Learned estimates of DFT results for real and hypothetical materials

[ML-r2SCAN] La in the Ta matrix (T = 500 K): intergranular segregation free energy = -1.36 eV
[ML-r²SCAN with HSE06's shift] amorphous Ge30Se53Te17 (remark: a learned potential made the glass; this method failed a lab check): estimated Tauc band gap = 1.21 eV
[ML-PBEsol] TaScB₂ (space group Pmc2₁, no. 26), (112)-oriented surface: surface formation energy = 2.76 J m⁻²
[ML-HSE06] amorphous La51Sr34Si15 oxide (remark: a learned potential made the glass): estimated band gap E_g including band-tail states = 4.70 eV
[ML-HSE06] Pb₂Si₂O₇ (space group C2/m, no. 12): estimated E_gap = 2.13 eV
[ML-r²SCAN+rVV10] Ru(0001) in contact with MgF₂(101) (remark: this method failed a lab check): W_sep = 0.68 J m⁻²
[ML-r2SCAN] V₃CrO₉ (space group P6₃/mmc, no. 194): enthalpy of formation = -2.46 eV atom⁻¹
[ML-r2SCAN] GaRu₃Mg₂ (space group Cmmm, no. 65), (201̄)-oriented surface: work function Φ = 4.06 eV
[an ML model of the study of adsorption in HSE06+D4 (starting from r²SCAN's structures)] Y8In6BTe5 (space group P-3m1), (0001) surface: E_ads of CO (HSE06+D4) = -0.95 eV
[ML-DD-RSH-CAM] AlLa₃O₆ (space group Cmc2₁, no. 36), Mg atom occupying an Al lattice site (Mg_Al) (remark: further charges may be stable): (0/-) acceptor level above the valence band = 1.91 eV
[ML-PBEsol] Mn₂Ca₃ (space group R3̄, no. 148): shear modulus of elasticity = 13.9 GPa
[ML-r²SCAN+rVV10 with HSE06 band edges] fcc Al(100)/trigonal Li₂ZrF₆(101̄0) Schottky contact (remark: this method failed a lab check): φ_Bn = 2.14 eV
[ML-r2SCAN] Zr₄Sr₃RaO₁₂ (space group I4mm, no. 107): B_0 = 154 GPa
[ML-r2SCAN] CoCu₄ (space group I4/mmm, no. 139), (110)-oriented surface: work function Φ = 4.63 eV
[ML-r2SCAN] Al₂KSbO₆ (space group C2/m, no. 12): electron effective mass = 0.51 m_0
[ML-r²SCAN+rVV10] orthorhombic CaSO₄(001) deposited on rhombohedral Bi₂Se₃(0001) (remark: this method failed a lab check): W_sep = 0.22 J m⁻²
[an ML model of a dielectric-dependent hybrid + SOC] PbZrO₃/KTaₓSb₁₋ₓO₃ (x = 0.75), strained to SrGeO₃ (001) (remark: this method failed a lab check): valence-band offset (PbZrO₃ minus KTa₀.₇₅Sb₀.₂₅O₃) = 1.54 eV
[ML-DD-r²SCANH with spin-orbit coupling] Co2GePbO7 (space group Pnma): estimated E_gap = 2.12 eV
[ML-r²SCAN+rVV10] hexagonal NiSb(0001) deposited on tetragonal TaTe₄(100) (remark: this method failed a lab check): W_sep = 1.63 J m⁻²
[ML-r2SCAN] VCu₂Ge (space group Fm3̄m, no. 225), neutral missing Cu atom (Va_Cu), μ_Cu at the Cu-rich limit: E_f = -0.07 eV
[ML-r²SCAN+rVV10] bilayer ZrRuTe4 (remark: this method failed a lab check): work of separation W_sep = 0.362 J m⁻²
[ML-GW (G₀W₀@r²SCAN)] Sc₄Mg₂Ge₃Te₃P₁₂ (space group I4̄, no. 82): estimated E_gap = 1.24 eV
[ML-r2SCAN] NbAg gate on a-HfSiO₄ (remark: a learned potential made the glass): unrelaxed work of separation = 0.49 J m⁻²
[ML-r2SCAN] Au₃Zr gate on a-ZrO₂, with 7 O/nm² at the interface (remark: a learned potential made the glass): unrelaxed work of separation = 4.20 J m⁻²